Machine-learning estimates, not calculations

Compound  Method  Remark  Work of separation [J m⁻²]
cubic Ir(110) deposited on hexagonal PdTe(0001)  estimated r2SCAN+rVV10  -  3.3
orthorhombic Ag₃Sn(001) deposited on marcasite-type NiSb₂(010)  estimated r2SCAN+rVV10  -  1.2
CuPd(110) coating on monazite-type LaPO₄(001)  estimated r2SCAN+rVV10  this method failed a lab check: a work of adhesion's change between two substrates  0.9
orthorhombic BaPd(010) deposited on hexagonal Mo₂GaC(101̄2)  estimated r2SCAN+rVV10  -  1.8
HfO₂(001) (Pbca) deposited on orthorhombic BaBr₂(100)  estimated r2SCAN+rVV10  -  0.8
CrB-type NiB(111) deposited on orthorhombic ScGe(001)  estimated r2SCAN+rVV10  -  2.6
monoclinic TaSb₂(201̄) deposited on hexagonal MoTe₂(0001)  estimated r2SCAN+rVV10  this method failed a lab check: work of separation  0.4
tetragonal Pd₄Se(100) deposited on perovskite YScO₃(001)  estimated r2SCAN+rVV10  this method failed a lab check: work of separation  1.6
Ba(110) coating on VSi-ended A15-type V₃Si(001)  estimated r2SCAN+rVV10  this method has passed no lab check, and failed one on pairs that react  2
tetragonal MoSi₂(001) deposited on trigonal MgCl₂(0001)  estimated r2SCAN+rVV10  this method failed a lab check: work of separation  0.3
α-Ga(001) deposited on fcc Au(111)  estimated r2SCAN+rVV10  -  1.8
La(111) coating on fluorite-type CeO₂(110)  estimated r2SCAN+rVV10  this method failed a lab check: a work of adhesion's change between two substrates  2.6
cubic BaMoO₃(100) deposited on cubic Rb₂S(111)  estimated r2SCAN+rVV10  this method failed a lab check: work of separation  0.5
I4/mcm Fe2B(101) on P63/mmc V2GaC(0001)  estimated r2SCAN+rVV10  -  5.2
fcc Rh(100) deposited on cubic PdCu₃(110)  estimated r2SCAN+rVV10  -  4.3
rhombohedral LiNbO₃(112̄0) deposited on hexagonal PrBr₃(112̄0)  estimated r2SCAN+rVV10  -  0.4
I41/amd Sn(110) on R-3m KNdTe2(10-11)  estimated r2SCAN+rVV10  this method failed a lab check: work of separation  0.5
tetragonal Pt₃Ge(112) deposited on CsCl-type NdCd(100)  estimated r2SCAN+rVV10  -  4.2
α-Ti₃SiC₂(0001) deposited on tetragonal SrTiN₂(001)  estimated r2SCAN+rVV10  this method failed a lab check: work of separation  1
tetragonal NbAs(103) deposited on tetragonal InBi(001)  estimated r2SCAN+rVV10  -  0.7
trigonal SrZn₂As₂(101̄1) deposited on cubic CsPbBr₃(100)  estimated r2SCAN+rVV10  -  0.6
delafossite PtCoO₂(011̄2) deposited on fcc Pt(110)  estimated r2SCAN+rVV10  -  2.7
cubic GaN(110) deposited on tetragonal Ga₂AsP(112) [zincblende (110)]  estimated r2SCAN+rVV10  -  1.8
Pm-3n W(100) on R-3m NaInS2(10-14)  estimated r2SCAN+rVV10  this method failed a lab check: work of separation  2